# Neural-network predictions for known or invented materials (not first-principles results)

When AsGaHf2S8Te (P1, triclinic) is calculated with ML-r²SCAN+rVV10, the Debye temperature is 206 K. When Ga3As3Rh8W2 (P4/m) is calculated with ML-DFT-r2SCAN, the Debye temperature is 347 K. When CoGaYb (P6_3/mmc, hexagonal) is calculated with ML-DFT-r2SCAN, the Debye temperature is 252 K. We ran ML-DFT-r2SCAN on Bi2Ce3S (Immm, orthorhombic) and found that its Debye temperature is 217 K. When B4BaBi4CaSc3Zr3 (R3m, rhombohedral) is calculated with ML-DFT-r2SCAN, the Debye temperature is 306 K. We ran ML-DFT-r2SCAN on AgCa2Sn3 (Imm2, orthorhombic) and found that its Debye temperature is 167 K. When Ba2SrTe4Y (P2/m, monoclinic) is calculated with ML-r²SCAN+rVV10, the Debye temperature is 208 K. We ran ML-DFT-r2SCAN on Cu2Pd4ScTi2 (F-43m, cubic) and found that its Debye temperature is 283 K.